Cu$_2$CdGeSe$_2$S$_2$ (space group No. 5), Li$_\text{Cd}$, at the allowed chemical potentials that minimize its formation energy by ML-r2SCAN with HSE06 band edges (remark: further charges may be stable) => formation energy ΔE$_f$ with the Fermi level at the center of the bandgap 0.16 eV
AuSn$_5$Se$_4$ (space group No. 139) by ML-r2SCAN+rVV10 => modulus of rigidity (G) 24.3 GPa
CoAl (110) on ZnO (11−20) by ML-r2SCAN+rVV10 with HSE06 band edges => n-type Schottky barrier -0.10 eV
Ba$_3$CuO$_4$ (103) (space group No. 123) by ML-DFT-r2SCAN => γ$_{surf}$ 0.69 J/m^2
Ba$_3$Cu$_3$Si$_2$ (space group No. 63) by ML-DFT-r2SCAN => modulus of rigidity (G) 16.9 GPa
Mg (0001)/GaP (110) by ML-r2SCAN+rVV10 (remark: this method failed a lab check) => interfacial work of separation 1.08 J/m^2
perovskite lanthanum rhodate, Mg$_\text{La}$, at the allowed chemical potentials that minimize its formation energy by ML-r2SCAN with HSE06 band edges (remark: further charges may be stable) => formation energy ΔE$_f$ with the Fermi level at the center of the bandgap 1.06 eV
BaSr$_6$Be$_{39}$In$_4$ (space group No. 226) by ML-DFT-PBEsol => intrinsic resistivity at 300 K 45.5 μΩ·cm
2L-LuBr(OH)$_2$ (SG 62) by ML-r2SCAN+rVV10 (remark: this method failed a lab check) => work of adhesion 0.747 J/m^2
Fe$_2$Co$_3$Ru (100) (space group No. 65) by ML-DFT-r2SCAN => workfunction 4.84 eV
La$_2$O$_2$S (0001) with a CuAl (10-1) overlayer by ML-r2SCAN+rVV10 with HSE06 band edges (remark: this method failed a lab check) => n-type Schottky barrier 0.92 eV
MoSi$_2$ (110)/single-layer MoSSe (Se side down) junction by ML-r2SCAN+rVV10 with HSE06 band edges (remark: this method failed a lab check) => n-type Schottky barrier 0.65 eV
SrCaMgInSe$_5$ (space group No. 139) by ML-DFT-r2SCAN => K$_0$ 47.0 GPa
MgGa$_2$TeS$_3$ (space group No. 1) by ML-DFT-r2SCAN => high-frequency dielectric constant 5.60
Sr$_{14}$Sc$_7$Pd$_3$Au$_{33}$ (space group No. 129) by ML-r2SCAN, from the Fermi surface => mean plasma frequency 3.10 eV
Si$_{0.105}$C$_{0.895}$:H glass (5 at.% H, density 2.476 g/cm³) by ML-r2SCAN+rVV10 (remark: a learned potential made the glass) => ΔE$_{form}$ 0.54 eV atom⁻¹
In$_{0.375}$Al$_{0.25}$Ga$_{0.375}$As$_{0.5}$Sb$_{0.5}$–CdSe heterointerface, (001) orientation, at the in-plane lattice constant of Zn$_{0.8125}$Cd$_{0.1875}$Se$_{0.5625}$Te$_{0.4375}$ by ML-HSE06 + SOC (remark: this method failed a lab check) => conduction band offset ΔE$_c$ (positive if lower in In$_{0.375}$Al$_{0.25}$Ga$_{0.375}$As$_{0.5}$Sb$_{0.5}$) -0.61 eV
BaCu$_2$Se$_2$ (space group No. 139), Se$_\text{i}$, at the allowed chemical potentials that minimize its formation energy by ML-r2SCAN+rVV10 with HSE06 band edges (remark: further charges may be stable) => formation energy ΔE$_f$ with the Fermi level at the center of the bandgap 2.07 eV
Ti$_2$RuAg$_2$ (110) (space group No. 47) by ML-DFT-r2SCAN => workfunction 4.28 eV
Sn–Se–S glass (12 at.% Sn, 25 at.% Se and 63 at.% S) by ML-r2SCAN+rVV10 (remark: a learned potential made the glass) => ΔE$_{form}$ -0.03 eV atom⁻¹
As–P–S glass (38 at.% As, 34 at.% P and 28 at.% S) by ML-r2SCAN with HSE06's shift (remark: a learned potential made the glass; this method failed a lab check) => estimated E$_{Tauc}$ 1.29 eV
amorphous Al63Ca37 oxide by ML-DFT-r2SCAN (remark: a learned potential made the glass) => total dielectric constant (electronic + ionic) 9.9
Ag$_2$InAlS$_2$Se$_2$ (space group No. 146) by ML-r2SCAN+rVV10 => formation energy per atom -0.63 eV atom⁻¹
Ba0.5Sr0.5TiO3/KTaO3 on Ba0.5Pb0.5Zr0.5Ge0.5O3(001) by an ML model of a dielectric-dependent hybrid + SOC (remark: this method failed a lab check) => valence band offset ΔE$_v$ (positive if lower in KTaO$_3$) 0.36 eV
In$_{0.375}$Ga$_{0.625}$As–InSb heterointerface, (001) orientation, at the in-plane lattice constant of GaAs by ML-HSE06 + SOC (remark: this method failed a lab check) => valence band offset ΔE$_v$ (positive if lower in InSb) -1.26 eV
Ba$_5$Sn$_2$As (space group No. 140) by ML-DFT-r2SCAN => K$_0$ 25.2 GPa
Ca3MgInPd4 (space group Cmcm), Pd and Ca on each other's sites, charge: 0 by ML-DFT-r2SCAN => formation energy of a close antisite pair 2.01 eV
Sb$_2$O$_5$ on top of single-layer MoS$_2$ by ML-r2SCAN with hybrid band edges (remark: a learned potential made the glass; this method failed a lab check) => conduction band offset (barrier for electrons) -0.99 eV
La$_4$Mg$_5$Al$_2$Ga$_3$ (space group No. 160) by ML-DFT-r2SCAN => K$_0$ 52 GPa
Ti$_2$WC$_2$Sb (100) (space group No. 1) by ML-DFT-r2SCAN => workfunction 4.56 eV
Cu$_2$SnTe$_2$S (space group No. 44) by ML-r2SCAN, from the Fermi surface => mean plasma frequency 1.27 eV
Al$_{0.875}$Ga$_{0.125}$As$_{0.6875}$P$_{0.3125}$–GaAs$_{0.375}$P$_{0.25}$Sb$_{0.375}$ heterointerface, (110) orientation, at the in-plane lattice constant of GaAs by ML-HSE06 + SOC (remark: this method failed a lab check) => valence band offset ΔE$_v$ (positive if lower in GaAs$_{0.375}$P$_{0.25}$Sb$_{0.375}$) -1.08 eV